# Predictions of a model fitted to DFT for possibly hypothetical materials (not first-principles results)

ML-r2SCAN+rVV10 with HSE06 band edges predicts that Os(10-10)/α-In2Se3 monolayer (tetrahedral In down) (remark: this method failed a lab check) has an electron barrier of 0.22 eV.
ML-r2SCAN+rVV10 with HSE06 band edges predicts that As(0001)/GaS monolayer (remark: this method failed a lab check) has an electron barrier of 0.76 eV.
ML-r2SCAN+rVV10 with HSE06 band edges predicts that Au(100)/TiS3 monolayer (remark: this method failed a lab check) has an electron barrier of 0.25 eV.
ML-r2SCAN+rVV10 with HSE06 band edges gives Td-MoTe2/WS2 monolayer (remark: this method failed a lab check) an electron barrier of 0.95 eV.
ML-r2SCAN+rVV10 with HSE06 band edges gives MoSi2(110)/SnS2 monolayer (remark: this method failed a lab check) an electron barrier of 0.32 eV.
ML-r2SCAN+rVV10 with HSE06 band edges gives monolayer PtS2 on ZrN(100) (remark: this method failed a lab check) an electron barrier of 0.90 eV.
ML-r2SCAN+rVV10 with HSE06 band edges predicts that monolayer h-BN on NbSe2 (remark: this method failed a lab check) has an electron barrier of 3.99 eV.
ML-r2SCAN+rVV10 with HSE06 band edges gives Ag(110)/HfS2 monolayer (remark: this method failed a lab check) an electron barrier of 0.23 eV.
ML-r2SCAN+rVV10 with HSE06 band edges gives Cu(100)/SnSe2 monolayer (remark: this method failed a lab check) an electron barrier of 0.14 eV.
ML-r2SCAN+rVV10 with HSE06 band edges gives Al(100)/SnS2 monolayer (remark: this method failed a lab check) an electron barrier of 0.71 eV.
ML-r2SCAN+rVV10 with HSE06 band edges gives VS2/GaTe monolayer (remark: this method failed a lab check) an electron barrier of 1.61 eV.
ML-r2SCAN+rVV10 with HSE06 band edges predicts that Sb(01-12)/α-In2Se3 monolayer (octahedral In down) (remark: this method failed a lab check) has an electron barrier of -0.41 eV.